Estimates for ideal, clean interfaces

Within estimated r2SCAN+rVV10, Cu(110) grown on AlGaAs₂(100) [zincblende (110)] (remark: this method failed a lab check: work of separation) is found to have an interfacial work of separation of 1.74 J/m².
CeO₂(110) with an Au(001) overlayer was studied in estimated r2SCAN+rVV10 (remark: this method failed a lab check: a work of adhesion's change between two substrates), where its interfacial work of separation equals 0.92 J/m².
Within estimated r2SCAN+rVV10, ScB₁₂(111) grown on Ti₂GaC(0001) is found to have an interfacial work of separation of 8.41 J/m².
Within estimated r2SCAN+rVV10, baddeleyite-type ZrO₂(1̄11) with a RuAl(110) overlayer (remark: this method failed a lab check: a work of adhesion's change between two substrates) is found to have an interfacial work of separation of 1.53 J/m².
Cr₂AlC(101̄0) grown on ZnCN₂(110) was studied in estimated r2SCAN+rVV10 (remark: this method failed a lab check: work of separation), where its interfacial work of separation equals 0.99 J/m².
CuPd(110) on AlF3(01−12) (rhombohedral trifluoride structure) was studied in estimated r2SCAN+rVV10 (remark: this method failed a lab check: a work of adhesion's change between two substrates), where its interfacial work of separation equals 0.36 J/m².
Within estimated r2SCAN+rVV10, NiGe(001) grown on Ta₂Te₃(201̄) is found to have an interfacial work of separation of 0.68 J/m².
Al(100) grown on CaSO₄(010) was studied in estimated r2SCAN+rVV10 (remark: this method failed a lab check: work of separation), where its interfacial work of separation equals 0.25 J/m².
C2/m NbAs2(20-1) on P-3m1 Nd2O3(0001) was studied in estimated r2SCAN+rVV10 (remark: this method failed a lab check: work of separation), where its interfacial work of separation equals 1.1 J/m².
Ca₃SnO(110) grown on PtS(101) was studied in estimated r2SCAN+rVV10, where its interfacial work of separation equals 1.75 J/m².
P4/mbm Nb3Si2(100) on Cmcm LaRh(111) was studied in estimated r2SCAN+rVV10, where its interfacial work of separation equals 2.98 J/m².
Within estimated r2SCAN+rVV10, CoSn₂(101) grown on AlF₃(112̄0) (remark: this method failed a lab check: work of separation) is found to have an interfacial work of separation of 0.28 J/m².
TiB(101) with a Pb(001) overlayer was studied in estimated r2SCAN+rVV10 (remark: this method has passed no lab check, and failed one on pairs that react), where its interfacial work of separation equals 1.82 J/m².
PtSn(101̄0) grown on Zr₃Te(110) was studied in estimated r2SCAN+rVV10, where its interfacial work of separation equals 3.7 J/m².
Within estimated r2SCAN+rVV10, CeO₂(110) with a Li(110) overlayer (remark: this method failed a lab check: a work of adhesion's change between two substrates) is found to have an interfacial work of separation of 2.32 J/m².
Within estimated r2SCAN+rVV10, YPd₃(111) grown on CoSi₂(111) is found to have an interfacial work of separation of 3.11 J/m².
Within estimated r2SCAN+rVV10, LaSb(100) grown on SrAgP(0001) (remark: this method failed a lab check: work of separation) is found to have an interfacial work of separation of 0.92 J/m².
ZrW₂(110) grown on Ta₂C(0001) was studied in estimated r2SCAN+rVV10, where its interfacial work of separation equals 4.95 J/m².
ScS(100) grown on SrNb₂O₆(010) was studied in estimated r2SCAN+rVV10 (remark: this method failed a lab check: work of separation), where its interfacial work of separation equals 1.16 J/m².
Within estimated r2SCAN+rVV10, Nb₃S₄(112̄0) grown on cubic C(111) (remark: this method failed a lab check: work of separation) is found to have an interfacial work of separation of 2.38 J/m².
P63mc Ru7B3(0001) on P63/mmc Tb(0001) was studied in estimated r2SCAN+rVV10, where its interfacial work of separation equals 4.89 J/m².
Nb₅Ge₃(110) grown on TeO₃(011̄2) was studied in estimated r2SCAN+rVV10 (remark: this method failed a lab check: work of separation), where its interfacial work of separation equals 6.71 J/m².
Ti₅Te₄(110) grown on trigonal La₂O₃(011̄1) was studied in estimated r2SCAN+rVV10 (remark: this method failed a lab check: work of separation), where its interfacial work of separation equals 1.41 J/m².
AlSb(111)B grown on CsS(010) was studied in estimated r2SCAN+rVV10, where its interfacial work of separation equals 0.54 J/m².